Surrogate-model predictions

P4/mmm MnIr(110) on Fm-3m HfB12(100) by ML-estimated r²SCAN+rVV10 => work of separation per unit area 4.88 J/m^2
Pm-3m PrCd(110) on a Fm-3m NaF(100) substrate by ML-estimated r²SCAN+rVV10 (remark: this method failed a lab check: work of separation) => work of separation per unit area 0.43 J/m^2
Pm-3m Ti₃AlC(100) on an I-42d MgSiAs₂(001) substrate by ML-estimated r²SCAN+rVV10 (remark: this method failed a lab check: work of separation) => work of separation per unit area 2.41 J/m^2
Fm-3m Co₂FeAl(110) on a Pnma LaLuO₃(100) substrate by ML-estimated r²SCAN+rVV10 (remark: this method failed a lab check: work of separation) => work of separation per unit area 1.57 J/m^2
I4/m Hf5Te4(110) on F-43m HfPdSn(110) by ML-estimated r²SCAN+rVV10 (remark: this method failed a lab check: work of separation) => work of separation per unit area 1.62 J/m^2
Fd-3m MgCu₂(100) on an Im-3m Na(111) substrate by ML-estimated r²SCAN+rVV10 => work of separation per unit area 1.29 J/m^2
P4₂/n Zr₃Ge(100) on a C2/m Al₂O₃(100) substrate by ML-estimated r²SCAN+rVV10 (remark: this method failed a lab check: work of separation) => work of separation per unit area 1.01 J/m^2
R-3m PtTe(0001) on a C2/m Ca₃V₂O₈(100) substrate by ML-estimated r²SCAN+rVV10 (remark: this method failed a lab check: work of separation) => work of separation per unit area 0.4 J/m^2
P-6m2 ZrTe(10-10) on I4/mcm Ta2B(101) by ML-estimated r²SCAN+rVV10 => work of separation per unit area 2 J/m^2
Im-3m K(111) on P42/mnm MoO2(100) by ML-estimated r²SCAN+rVV10 => work of separation per unit area 1.56 J/m^2
Fm-3m Au(110) on Pnnm FeAs2(010) by ML-estimated r²SCAN+rVV10 (remark: this method failed a lab check: work of separation) => work of separation per unit area 1.71 J/m^2
R-3m MgCN₂(01-12) on an I4/mmm Na₂HgO₂(001) substrate by ML-estimated r²SCAN+rVV10 => work of separation per unit area 0.48 J/m^2
Pnma Cs₂S(001) on a Pnma GdScO₃(001) substrate by ML-estimated r²SCAN+rVV10 => work of separation per unit area 0.36 J/m^2
Fd-3m PrPt₂(110) on a Pnma NdRhO₃(100) substrate by ML-estimated r²SCAN+rVV10 (remark: this method failed a lab check: work of separation) => work of separation per unit area 3.54 J/m^2
P6/mmm CoSn(20-21) on P-3m1 MgCl2(0001) by ML-estimated r²SCAN+rVV10 (remark: this method failed a lab check: work of separation) => work of separation per unit area 0.22 J/m^2
Pnma SrHfO3(010) on F-43m GaAs(110) by ML-estimated r²SCAN+rVV10 => work of separation per unit area 0.85 J/m^2
Fm-3m YN(100) on an I-42d CdSnAs₂(100) substrate by ML-estimated r²SCAN+rVV10 => work of separation per unit area 0.43 J/m^2
P6₃/mmc Pt₂B(0001) on a Cmcm Pd₃S(111) substrate by ML-estimated r²SCAN+rVV10 => work of separation per unit area 3.13 J/m^2
Sr(111)/MnP-structured NiGe(111) interface by ML-estimated r²SCAN+rVV10 (remark: this method has passed no lab check, and failed one on pairs that react) => interface separation energy 1.92 J/m^2
I4/mcm W5Si3(110) on C2/m TaSb2(10-1) by ML-estimated r²SCAN+rVV10 => work of separation per unit area 2.05 J/m^2
P63/mmc Ti2GaN(0001) on P6/mmm YCu5(0001) by ML-estimated r²SCAN+rVV10 => work of separation per unit area 4.58 J/m^2
P63/mmc Zr(10-10) on R-3m RbTbSe2(10-11) by ML-estimated r²SCAN+rVV10 (remark: this method failed a lab check: work of separation) => work of separation per unit area 1.39 J/m^2
Pm-3m MgAu(111) on Pm-3m YPd3(110) by ML-estimated r²SCAN+rVV10 => work of separation per unit area 3.09 J/m^2
Aea2 Si₂CN₄(100) on a Fm-3m PbTe(100) substrate by ML-estimated r²SCAN+rVV10 => work of separation per unit area 0.46 J/m^2
Pnma Cr₃C₂(001) on an I-42d MgSiAs₂(101) substrate by ML-estimated r²SCAN+rVV10 (remark: this method failed a lab check: work of separation) => work of separation per unit area 2.4 J/m^2
I4₁/amd TiO₂(112) on a P-3m1 Er₂O₂Se(01-11) substrate by ML-estimated r²SCAN+rVV10 => work of separation per unit area 0.85 J/m^2
Pnnm FeSe₂(010) on a Cmc2₁ Si₂N₂O(110) substrate by ML-estimated r²SCAN+rVV10 => work of separation per unit area 1 J/m^2
P6₄22 TaSi₂(0001) on a Fm-3m KH(100) substrate by ML-estimated r²SCAN+rVV10 (remark: this method failed a lab check: work of separation) => work of separation per unit area 1.28 J/m^2
Cmcm DyCl₃(010) on a Fm-3m BaF₂(111) substrate by ML-estimated r²SCAN+rVV10 => work of separation per unit area 0.25 J/m^2
P4/mbm Hf₃Si₂(100) on a P4₂/nmc HfO₂(100) substrate by ML-estimated r²SCAN+rVV10 (remark: this method failed a lab check: work of separation) => work of separation per unit area 2.05 J/m^2
Rh(001)/zircon-structured HfSiO₄(100) interface by ML-estimated r²SCAN+rVV10 (remark: this method failed a lab check: a work of adhesion's change between two substrates) => interface separation energy 1.25 J/m^2
P-3m1 TiSe2(0001) on Pm-3m SmRh(110) by ML-estimated r²SCAN+rVV10 => work of separation per unit area 1.62 J/m^2